Surrogate-model predictions

β-W(110)/fcc Al(111) was studied in ML-r²SCAN+rVV10, where its work of separation equals 4.2 J m⁻². fcc Cu(100)/orthorhombic Ni2Ge(100) was studied in ML-r²SCAN+rVV10, where its work of separation equals 2.8 J m⁻². Im-3m Nb(110) on Fm-3m SnTe(111) was studied in ML-r²SCAN+rVV10 (remark: this method failed a lab check: work of separation), where its work of separation equals 2.5 J m⁻². Pnma SrZnO2(001) on P63/mmc BaNiO3(10-10) was studied in ML-r²SCAN+rVV10, where its work of separation equals 1.1 J m⁻².